Estimates from a network trained on simulations for known or invented materials:

Calculations on Zn9O2S7 (space group P21) with ML-HSE06 with spin-orbit coupling where it matters, over all directions yield a mean electron mass of 0.229 electron masses.
Calculations on Mg₄Si₂O₇(OH)₂·H₂O (space group Imm2) with ML-r²SCAN+rVV10 yield a mean electron mass of 0.48 electron masses.
Calculations on PoPt6Br14 (space group P2/c) with ML-r²SCAN+rVV10 yield a mean electron mass of 1.61 electron masses.
Calculations on F3 H1 Mg1 Rb2 (space group Pbcn) with ML-r2SCAN meta-GGA yield a mean electron mass of 0.94 electron masses.
Calculations on Al3 Ca1 La1 S7 (space group P2₁) with ML-r2SCAN meta-GGA yield a mean electron mass of 1.70 electron masses.
With ML-r²SCAN+rVV10, we obtain for C₁₃H₁₄O₂F₂ (space group P-1) a mean electron mass of 7.3 electron masses.
With ML-r2SCAN meta-GGA, we obtain for Mg5 N2 S2 (space group C2/m) a mean electron mass of 0.264 electron masses.
With ML-r²SCAN+rVV10, we obtain for As3 Ba8 Br4 Rh1 (space group Pccm) a mean electron mass of 1.34 electron masses.
With ML-r²SCAN+rVV10, we obtain for Cs1 H2 K1 S2 (space group Pm) a mean electron mass of 0.44 electron masses.
With ML-r2SCAN meta-GGA, we obtain for Cl1 F2 Ga1 (space group P4/ncc) a mean electron mass of 0.47 electron masses.
With ML-r²SCAN+rVV10, we obtain for HgBrF (space group P2/m) a mean electron mass of 0.37 electron masses.
Calculations on H1 Se2 Y1 (space group Pmn2₁) with ML-r²SCAN+rVV10 yield a mean electron mass of 0.79 electron masses.
Calculations on F7 Ti1 Y1 (space group Pmmn) with ML-r²SCAN+rVV10 yield a mean electron mass of 6.5 electron masses.
Calculations on O48 Si15 Ti8 Zr1 (space group P1) with ML-r2SCAN meta-GGA yield a mean electron mass of 32 electron masses.
With ML-r²SCAN+rVV10, we obtain for Br4 Fr1 O1 P1 (space group C2) a mean electron mass of 0.81 electron masses.
Calculations on O18 Ra1 Si6 Sr1 Zr2 (space group P-6c2) with ML-r2SCAN meta-GGA yield a mean electron mass of 1.67 electron masses.
Calculations on Li6 Na1 Nb1 O6 (space group R-3m) with ML-r2SCAN meta-GGA yield a mean electron mass of 2.9 electron masses.
With ML-r²SCAN+rVV10, we obtain for perovskite PrScO₃ a mean electron mass of 1.50 electron masses.
With ML-r²SCAN+rVV10, we obtain for Br2 Ca20 H20 Mn1 N4 O2 (space group P-1) a mean electron mass of 1.97 electron masses.
With ML-r²SCAN+rVV10, we obtain for I6 K1 Na2 Pu1 (space group R3) a mean electron mass of 36 electron masses.
With ML-r2SCAN meta-GGA, we obtain for B3 Eu1 Li1 S6 (space group Cc) a mean electron mass of 2.27 electron masses.
Calculations on Ge1 O4 Ti1 (space group I4₁/a) with ML-r2SCAN meta-GGA yield a mean electron mass of 3.0 electron masses.
Calculations on TiPdAuF7 (space group C2) with ML-r2SCAN meta-GGA yield a mean electron mass of 6.1 electron masses.
With ML-r²SCAN+rVV10, we obtain for Rb2 Re3 Se6 (space group C2/c) a mean electron mass of 1.81 electron masses.
With ML-r²SCAN+rVV10, we obtain for Ba4 H12 O12 Pb1 S1 (space group R-3) a mean electron mass of 1.55 electron masses.
With ML-r2SCAN meta-GGA, we obtain for Mg1 S3 Zn2 (space group Cc) a mean electron mass of 0.233 electron masses.
With ML-r²SCAN+rVV10, we obtain for Ba1 Cu2 S3 Se1 Sn1 (space group P1) a mean electron mass of 0.35 electron masses.
With ML-r²SCAN+rVV10, we obtain for Ag1 Bi1 Cl8 Na1 Y1 (space group P4₂/m) a mean electron mass of 1.46 electron masses.
Calculations on Ca1 O6 Sr1 V2 (space group Pmc2₁) with ML-r²SCAN+U yield a mean electron mass of 1.09 electron masses.
Calculations on Mn3 O10 Pb7 (space group Pmmn) (carriers: electrons) with ML-HSE06 with spin-orbit coupling where it matters, over all directions yield a mean electron mass of 0.46 electron masses.
With ML-r2SCAN meta-GGA, we obtain for As4 Ca2 Cr2 Na2 S18 Si3 (space group P-4) a mean electron mass of 7.6 electron masses.
Calculations on Mg3 N6 Sb2 Zn1 (space group P2₁) with ML-r²SCAN+rVV10 yield a mean electron mass of 0.225 electron masses.